Task: estimate the ML-r2SCAN result for Zn2BAsSe2 (Cmc21) (temperature: 300).
Answer: average lattice thermal conductivity κ_L at 300 K without isotope scattering (Boltzmann transport equation, r2SCAN) 13.3 W/m-K

Task: estimate the ML-r2SCAN+rVV10 result for B8Sb2TeS4O10 (P-1, No. 2) (for T = 300 K).
Answer: κ_lat without phonon-isotope scattering 3.14 W/m-K

Q: What does ML-r2SCAN+rVV10 give for FePS4 (P-1, No. 2) (for T = 300 K)?
A: The κ_lat without phonon-isotope scattering is 3.23 W/m-K.

Task: estimate the ML-r2SCAN result for Cd3AlCr8S16 (R3m) (at 300 K).
Answer: κ_lat without phonon-isotope scattering 11.1 W/m-K

Task: estimate the ML-r2SCAN+rVV10 result for BiTlI4 (C2/c, No. 15) (for T = 300 K).
Answer: κ_lat without phonon-isotope scattering 0.312 W/m-K

Q: What does ML-r2SCAN give for YSc3O6 (P21/m)?
A: The average lattice thermal conductivity κ_L at 300 K without isotope scattering (Boltzmann transport equation, r2SCAN) is 7.1 W/m-K.

Q: What does ML-r2SCAN give for CrV4Al3O16 (Cmcm, No. 63) (for T = 300 K)?
A: The κ_lat without phonon-isotope scattering is 14.0 W/m-K.

Task: estimate the ML-r2SCAN result for AlCd2LiS4 (P21, No. 4) (for T = 300 K).
Answer: κ_lat without phonon-isotope scattering 4.9 W/m-K

Q: What does ML-r2SCAN give for ScMg2Y3Te8 (Pna21, No. 33) (temperature: 300)?
A: The average lattice thermal conductivity κ_L at 300 K without isotope scattering (Boltzmann transport equation, r2SCAN) is 1.41 W/m-K.

Q: What does ML-r2SCAN give for ordered CsSn0.5Si1.5As3 (C2/c, No. 15)?
A: The average lattice thermal conductivity κ_L at 300 K without isotope scattering (Boltzmann transport equation, r2SCAN) is 1.04 W/m-K.

Task: estimate the ML-r2SCAN+rVV10 result for Sr3Se2I2 (I213, No. 199) (for T = 300 K).
Answer: κ_lat without phonon-isotope scattering 0.88 W/m-K

Q: What does ML-r2SCAN+rVV10 give for MgBa3O4 (Cmmm, No. 65) (for T = 300 K)?
A: The κ_lat without phonon-isotope scattering is 1.65 W/m-K.

Task: estimate the ML-r2SCAN result for MgCuLaSe3 (P21/m, No. 11) (for T = 300 K).
Answer: κ_lat without phonon-isotope scattering 1.75 W/m-K

Task: estimate the ML-r2SCAN+rVV10 result for MgCuPO (Pca21, No. 29) (temperature: 300).
Answer: average lattice thermal conductivity κ_L at 300 K without isotope scattering (Boltzmann transport equation, r2SCAN) 5.0 W/m-K

Task: estimate the ML-r2SCAN result for ordered Ga0.25Al0.75N (P-43m, No. 215) (temperature: 300).
Answer: average lattice thermal conductivity κ_L at 300 K without isotope scattering (Boltzmann transport equation, r2SCAN) 138 W/m-K

Task: estimate the ML-r2SCAN result for CaSiN2 (I-42d) (at 300 K).
Answer: κ_lat without phonon-isotope scattering 8.7 W/m-K